TiH6C8N2O (P21/c) / ML-HSE06 / estimated band gap 2.8 eV
WRh14Pt14TcGa7Th35 (P2/m) / ML-HSE06 / estimated band gap 0.0 eV
GaRaLiF6 (P312) / ML-HSE06 / estimated band gap 8.4 eV
LiAgIn2Te4 (I-42m) / ML-HSE06+D3 / estimated band gap 1.4 eV
RbLuBeSe3 (Cmmm) / ML-HSE06 / estimated band gap 2.9 eV
K4Na3AgCl8 (R-3m) / ML-HSE06 / estimated band gap 5.0 eV
WZrBa2O6 (Fm-3m) / ML-HSE06 / estimated band gap 0.4 eV
AgTa6Li2Na2Se12 (I-42m) / ML-HSE06 / estimated band gap 0.0 eV
Mo4Sm2ZnO16 (C2/c) / ML-HSE06 (remark: 4f levels left out) / estimated band gap 4.7 eV
K2SiSe3 (C2/m) / ML-HSE06 / estimated band gap 3.1 eV
NaMgAs (P4/nmm) / ML-HSE06 / estimated band gap 1.9 eV
Ba3BiSb2O6 (P63mc) / ML-HSE06 / estimated band gap 0.0 eV
K2PbNiN6O12 (Fm-3) / ML-HSE06 / estimated band gap 3.3 eV
Au2Pd2Mg (P-3m1) / ML-HSE06 / estimated band gap 0.0 eV
Al2NiO4 (I4_1/amd) / ML-GW (G₀W₀@r2SCAN) / estimated band gap 4.2 eV
SrZnSnSe4 (Ama2) / ML-HSE06 / estimated band gap 2.6 eV
GeSb2Se6 (P1) / ML-HSE06 / estimated band gap 1.4 eV
YLiNaCl5 (C2/c) / ML-HSE06 / estimated band gap 6.3 eV
ordered Ba1.5Ca0.5Pd (C2/m) / ML-HSE06 / estimated band gap 0.0 eV
RbP2F7 (P2_1/c) / ML-HSE06 / estimated band gap 6.8 eV
YS2 (Immm) / ML-HSE06 / estimated band gap 2.0 eV
GdZrSbO6 (P312) / ML-HSE06 / estimated band gap 5.2 eV
Tl4Zr4AsN3O4 (P-1) / ML-DD-RSH-CAM with spin-orbit coupling / estimated band gap 1.0 eV
Ba18Te7PdSe38 (Cm) / ML-DD-r2SCANH with spin-orbit coupling / estimated band gap 1.6 eV
KSn3TePbSe5 (Cmce) / ML-HSE06 / estimated band gap 0.0 eV
Co4B6O13 (I-43m) / ML-HSE06 / estimated band gap 4.7 eV
Cu3BeSr3Cs2Sb3Se11 (R3m) / ML-HSE06 / estimated band gap 1.6 eV
Al4ThSi4 (P4/n) / ML-HSE06 / estimated band gap 0.0 eV
FePt15Se16 (Fmm2) / ML-HSE06 / estimated band gap 0.9 eV
Ag2BaSiTe3Se (Cm) / ML-HSE06 / estimated band gap 0.9 eV
KZnSO3F (P-6c2) / ML-GW (G₀W₀@r2SCAN) / estimated band gap 7.8 eV
BaBi9P3Se11 (P4/nmm) / ML-DD-r2SCANH with spin-orbit coupling / estimated band gap 0.4 eV